Rb2PO3 [C2/m], (001) surface
functional: ML-r2SCAN
ionisation energy: 3.51 eV

Ho6PaO12 [P-1], (01-1) surface
functional: ML-r2SCAN
remark: 4f levels left out
ionisation energy: 5.87 eV

O4Tl2Zn(100) [Fd-3m]
functional: ML-r2SCAN
ionisation energy: 6.02 eV

O20SrTi11(100) [P-1]
functional: ML-r2SCAN+U+rVV10
ionisation energy: 3.88 eV

Sc18W2TeO36 [P-3], (0001) surface
functional: ML-r2SCAN
ionisation energy: 6.93 eV

CuCs2YSe2 [I-4m2], (001) surface
functional: ML-r2SCAN
ionisation energy: 1.91 eV

Mg2GaPN4 [I-42m], (102) surface
functional: ML-r2SCAN
ionisation energy: 4.69 eV

Bi3SiON3H2 [Cmc21], (110) surface
functional: ML-r2SCAN
ionisation energy: 4.55 eV